Machine-learning estimates (not first-principles results):

Q: What does ML-r2SCAN+rVV10 with HSE06 band edges give for the Sn(100)–ZrS$_3$ monolayer interface (remark: this method failed a lab check)?
A: The electron barrier is 0.11 eV.

Task: estimate the ML-r2SCAN+rVV10 result for monolayer BiOBr on Al(110).
Answer: unrelaxed work of separation 0.31 J/m²

Task: estimate the ML-DD-RSH-CAM result for an O substitutional on I in I2 Sr1 (Pnma) (remark: further charges may be stable).
Answer: transition level above valence band (+1/0) 1.70 eV

Task: estimate the ML-r2SCAN with HSE06 band edges result for a H substitutional on O in C2 Ca1 O6 Sr1 (Pmc2$_1$) (remark: further charges may be stable).
Answer: transition level above valence band (+1/0) 3.74 eV

Task: estimate the ML-HSE06 result for La6 O17 Zn3 Zr3 (R$\bar{3}$).
Answer: electronic permittivity 5.00

Task: estimate the ML-LDA result for Sc6Be12Al7Cu3Pd16 (Imm2).
Answer: shear modulus 61 GPa

Task: estimate the ML-r²SCAN result for VCrRuGe (F-43m).
Answer: bulk modulus 202 GPa

Task: estimate the ML-r²SCAN result for a (11$\bar{2}$0)-oriented Pr4 S12 Si3 surface (R3c) (from the bulk band edges) (remark: 4f levels left out).
Answer: ionization potential 6.33 eV

Q: What does ML-r²SCAN give for a (001)-oriented La1 Mn1 Pd1 Si2 surface (I$\bar{4}$m2)?
A: The surface energy is 1.54 J/m2.

Task: estimate the ML-r²SCAN result for N5 Sc2 Ti4 (C2/m).
Answer: predicted band gap 0.00 eV

Q: What does ML-r²SCAN give for a-Si–C–N–H (12 at.% Si, 19 at.% C, 18 at.% N and 51 at.% H, density 2.577 g/cm³) (remark: a learned potential made the glass)?
A: The static dielectric constant is 6.47.

Task: estimate the ML model of the study of adsorption in HSE06 (starting from r2SCAN's structures) result for a (010)-oriented Re19 Si20 surface (P2/c).
Answer: adsorption energy of OH by HSE06 -0.68 eV